Estimated by a model fitted to DFT

When Mo(110) covered by Hf3AlN(021) is calculated with surrogate r2SCAN+rVV10, the interface separation energy is 4.71 J/m2.
When Na2Se(111) covered by CaMg2Bi2(0001) is calculated with surrogate r2SCAN+rVV10, the interface separation energy is 0.85 J/m2.
We ran surrogate r2SCAN+rVV10 on Fm-3m LuS(100) on Pnma ZrGe(010) and found that its interface separation energy is 1.67 J/m2.
When P6/mmm ScB2(11-20) on I41/amd Sn(110) is calculated with surrogate r2SCAN+rVV10, the interface separation energy is 2.21 J/m2.
We ran surrogate r2SCAN+rVV10 on Mg2GeO4(110) covered by RuAl(110) (remark: this method failed a lab check: work of separation) and found that its interface separation energy is 1.85 J/m2.
When CuZn(110) on GeO2(100) (rutile structure) is calculated with surrogate r2SCAN+rVV10 (remark: this method failed a lab check: a work of adhesion's change between two substrates), the work of interfacial separation per unit area is 1.19 J/m2.
When I41/a CaWO4(101) on R-3m CdCl2(0001) is calculated with surrogate r2SCAN+rVV10, the interface separation energy is 0.28 J/m2.
When Pm-3m CuAu3(100) on Pnnm Bi2O2S(110) is calculated with surrogate r2SCAN+rVV10 (remark: this method failed a lab check: work of separation), the interface separation energy is 1.03 J/m2.
When Pm-3n W(110) on I4/mcm Mo5Ge3(100) is calculated with surrogate r2SCAN+rVV10, the interface separation energy is 3.92 J/m2.
When Im-3m Nb(111) on P-3m1 Pr2O2Se(01-11) is calculated with surrogate r2SCAN+rVV10 (remark: this method failed a lab check: work of separation), the interface separation energy is 1.83 J/m2.
We ran surrogate r2SCAN+rVV10 on Cu2CdSiTe4(001) covered by PbS(110) and found that its interface separation energy is 0.62 J/m2.
When Ca4Bi2O(001) covered by GaSe(0001) (P6_3/mmc) is calculated with surrogate r2SCAN+rVV10, the interface separation energy is 0.32 J/m2.
When hexagonal CdSe(10-10) covered by NbRu(110) is calculated with surrogate r2SCAN+rVV10 (remark: this method failed a lab check: work of separation), the interface separation energy is 1.92 J/m2.
We ran surrogate r2SCAN+rVV10 on Fm-3m ScAs(100) on Fm-3m ScSb(100) and found that its interface separation energy is 0.63 J/m2.
We ran surrogate r2SCAN+rVV10 on Fm-3m Co2MnSi(211) on Fd-3m SrPd2(100) and found that its interface separation energy is 2.77 J/m2.
We ran surrogate r2SCAN+rVV10 on NiB(010) covered by ZrS(001) and found that its interface separation energy is 1.45 J/m2.